# Estimates from a network trained on simulations for known or invented materials (not calculations)

ML-r2SCAN+rVV10 gives Ama2 Sr2SnS4(010) on Pna21 BiInO3(010), fit 2 (remark: this method failed a lab check) an interface separation energy of 0.9 J/m².
ML-HSE06 predicts that Mg<sub>2</sub>GeO<sub>4</sub> (Imma) has an electronic contribution to the dielectric constant of 3.1.
ML-r2SCAN gives AgB4 (Immm) a bulk modulus B of 184 GPa.
ML-r2SCAN gives Na<sub>2</sub>AlBO<sub>4</sub> (P2<sub>1</sub>/c) a m<sub>h</sub> of 9 m_0.
ML-r2SCAN with hybrid band edges gives amorphous Hf0.6Nb0.4O1.34N0.57 on SiGe (remark: a learned potential made the glass; this method failed a lab check) a conduction band offset (insulator relative to the semiconductor) of 0.5 eV.
ML-r2SCAN predicts that a neutral O vacancy (V<sub>O</sub>) in Si<sub>2</sub>O (Cmcm) (oxygen-rich environment) has an E<sub>form</sub> of 4.7 eV.
ML-r2SCAN gives a-Fe<sub>0.62</sub>Ni<sub>0.06</sub>B<sub>0.32</sub> (remark: a learned potential made the glass) a formation energy E<sub>f</sub> of 0.0 eV atom⁻¹.
ML-r2SCAN gives the (210) surface of W4CdSi2 (P42/mnm) a WF of 4.5 eV.
ML-r2SCAN+U predicts that Ru<sub>2</sub>Co(SeO<sub>4</sub>)<sub>2</sub>(MoO<sub>3</sub>)<sub>2</sub> (R3m) (at 300 kelvin) has a lattice thermal conductivity without isotope scattering of 4 W/(m K).
ML-r2SCAN+D3 predicts that melt-quenched amorphous Si<sub>0.16</sub>As<sub>0.09</sub>Sb<sub>0.13</sub>Te<sub>0.47</sub>S<sub>0.15</sub> (remark: a learned potential made the glass) has an energy of formation of -0.1 eV atom⁻¹.
ML-r2SCAN gives the (110) face of FeNiZn<sub>2</sub> (Fm-3m) a specific surface energy of 1.6 J/m².
ML-r2SCAN gives Hg<sub>2</sub>TiO<sub>3</sub> (P31m) a heat of formation of -1.8 eV atom⁻¹.
ML-r2SCAN gives a stack with a mixed oxide of calcium (50%) and indium (50%) between amorphous SiO<sub>2</sub> and amorphous HfO<sub>2</sub> at a coverage of 3.6×10¹⁴ cations/cm² (remark: a learned potential made the glass; this method failed a lab check; the HfO2 is largely crystalline) a gate threshold voltage shift of -0.58 V.
an ML model of a dielectric-dependent hybrid + spin-orbit coupling gives β-In1.25Ga0.75O3/β-Al0.75Ga1.25O3 on β-In0.5Ga1.5O3(010) (remark: this method failed a lab check) a valence band discontinuity ΔE<sub>v</sub> (positive if higher in the first layer) of 0.1 eV.
ML-r2SCAN+rVV10 predicts that C26H18Cl6FeN10O2 (P-1) has an average electron effective mass of 6 m_0.
ML-r2SCAN predicts that the (120) surface of Pb4Sn2Ta2O13 (Imm2) has a specific surface energy of 1.0 J/m².
ML-r2SCAN predicts that the (102) surface of MgAl2SiSb4 (I-42m) has a valence band maximum below the vacuum level of 5.1 eV.
ML-r2SCAN+rVV10 with HSE06 band edges gives PtS<sub>2</sub> monolayer/Zn(0001) (remark: this method failed a lab check) a Φ<sub>Bn</sub> of 0.7 eV.
ML-HSE06 gives the (001) surface of Sc2S5O13 (P-1) (from the bulk band edges) a valence band maximum below the vacuum level of 7.7 eV.
ML-r2SCAN+U predicts that a neutral O vacancy (V<sub>O</sub>) in Ba<sub>3</sub>Fe<sub>2</sub>ScO<sub>8</sub> (P2/c) (oxygen-rich environment) has an E<sub>form</sub> of 1.1 eV.
ML-r2SCAN+U gives Na<sub>2</sub>Ni<sub>2</sub>TeO<sub>6</sub> (C2/m) (remark: without LO-TO splitting) a highest optical phonon frequency at Γ of 629 cm⁻¹.
ML-r2SCAN predicts that the Au<sub>3</sub>In/O-terminated diamond(110) metal-semiconductor junction has an interfacial energy γ of 2.0 J/m².
ML-r2SCAN predicts that NiCuSn (I4/mmm) has an estimated E<sub>g</sub> of 0.0 eV.
ML-r2SCAN gives a neutral Si vacancy in ScMn3Si (P21/m) (Si-rich) an E<sub>form</sub> of 2.9 eV.
an ML model of the study of a defect (r2SCAN+rVV10, against HSE06's band edges) gives a H interstitial defect (H<sub>i</sub>) in CsSnO<sub>2</sub>S (P-1) (remark: further charges may be stable) an E<sub>f</sub>(defect) at E<sub>F</sub> = (E<sub>V</sub> + E<sub>C</sub>)/2 for the most favorable chemical potentials of 0.8 eV.
ML-HSE06 + spin-orbit coupling predicts that the junction between In<sub>0.625</sub>Ga<sub>0.375</sub>As<sub>0.4375</sub>P<sub>0.5625</sub> and AlAs grown on InP(001) (remark: this method failed a lab check) has a conduction band discontinuity ΔE<sub>c</sub> (positive if higher in the second layer) of 0.4 eV.
ML-r2SCAN gives dilute-limit Ga incorporation in Ru (P6<sub>3</sub>/mmc) an enthalpy of solution from the pure element of -0.1 eV.
ML-r2SCAN gives the (100) face of Hf<sub>8</sub>Mg<sub>14</sub>Zr<sub>21</sub>Bi<sub>15</sub> (Pmm2) a WF of 3.8 eV.
ML-r2SCAN gives WB<sub>6</sub>O<sub>12</sub> (R-3) a bulk modulus B of 33 GPa.
ML-r2SCAN gives Mn<sub>4</sub>WB<sub>5</sub> (Pnma) a heat of formation of -0.4 eV atom⁻¹.
ML-r2SCAN+rVV10 with HSE06 band edges predicts that tetragonal BiOBr(001) contacted by cubic Al(100), fit 2 (remark: this method failed a lab check) has a Φ<sub>Bn</sub> of -0.4 eV.
ML-r2SCAN+rVV10 with HSE06 band edges predicts that a CuAu(101)/YAlO<sub>3</sub>(001) stack has a Φ<sub>Bn</sub> of 3.8 eV.